Ag<sub>5</sub>AuZn<sub>2</sub> (Pbam) by ML-r²SCAN → least unscreened plasma energy over polarisations 7.5 eV
Ba<sub>3</sub>Zr<sub>7</sub>Zn<sub>8</sub>Ni<sub>7</sub>Ag<sub>7</sub> (C2/m) by ML-r²SCAN → least unscreened plasma energy over polarisations 1.5 eV
YbLaIrCu (Amm2) by ML-r²SCAN → least unscreened plasma energy over polarisations 2.4 eV
La<sub>2</sub>NiAs<sub>4</sub>PdRh<sub>2</sub> (P4/nmm) by ML-r²SCAN → least unscreened plasma energy over polarisations 2.2 eV
Sc2AlCu (P4/mmm) by ML-r²SCAN → least unscreened plasma energy over polarisations 3.9 eV
La<sub>2</sub>NiIr<sub>3</sub>Ge<sub>4</sub> (P-4m2) by ML-r²SCAN → least unscreened plasma energy over polarisations 1.9 eV
Rh2Ni2CaLi (Cm) by ML-r²SCAN → least unscreened plasma energy over polarisations 2.7 eV
CaZr<sub>4</sub>InN<sub>2</sub> (P-6m2) by ML-r²SCAN → least unscreened plasma energy over polarisations 1.9 eV
Ti<sub>2</sub>ScSi<sub>2</sub> (P4/mbm) by ML-r²SCAN → least unscreened plasma energy over polarisations 2.4 eV
YIrTe<sub>6</sub> (P4/mmm) by ML-r²SCAN → least unscreened plasma energy over polarisations 2.1 eV
Ni<sub>3</sub>In<sub>2</sub> (P-3m1) by ML-r²SCAN → least unscreened plasma energy over polarisations 4.3 eV
SiLa<sub>3</sub>In<sub>4</sub> (P4/mmm) by ML-r²SCAN → least unscreened plasma energy over polarisations 2.7 eV
Ba<sub>2</sub>PtIn<sub>8</sub> (P4/mmm) by ML-r²SCAN → least unscreened plasma energy over polarisations 3.5 eV
Ca<sub>2</sub>Au<sub>3</sub>C<sub>4</sub>Si<sub>2</sub> (Cmmm) by ML-r²SCAN → least unscreened plasma energy over polarisations 1.9 eV
Bi<sub>6</sub>GaAs<sub>2</sub>Se<sub>3</sub> (P-62m) by ML-r²SCAN → least unscreened plasma energy over polarisations 3.0 eV
Ca<sub>3</sub>Ni<sub>2</sub>Rh<sub>2</sub>P<sub>4</sub> (P-3m1) by ML-r²SCAN → least unscreened plasma energy over polarisations 0.7 eV
Ta9Nb5Zn3 (R-3m) by ML-r²SCAN → least unscreened plasma energy over polarisations 2.8 eV
AlPd<sub>2</sub>Mn (Immm) by ML-r²SCAN → least unscreened plasma energy over polarisations 4.6 eV
CrScMg<sub>2</sub>N<sub>4</sub> (Imma) by ML-r²SCAN → least unscreened plasma energy over polarisations 1.2 eV
LuAuLi<sub>4</sub> (Cmcm) by ML-r²SCAN → least unscreened plasma energy over polarisations 3.3 eV
Y<sub>2</sub>HfTa<sub>2</sub>Ga<sub>4</sub>Ru<sub>3</sub> (I4/mmm) by ML-r²SCAN → least unscreened plasma energy over polarisations 2.1 eV
InHg (P2<sub>1</sub>/m) by ML-r²SCAN → least unscreened plasma energy over polarisations 7.9 eV
Sc3Y4Al (Immm) by ML-r²SCAN → least unscreened plasma energy over polarisations 1.5 eV
TaPdCu (P-6m2) by ML-r²SCAN → least unscreened plasma energy over polarisations 5.5 eV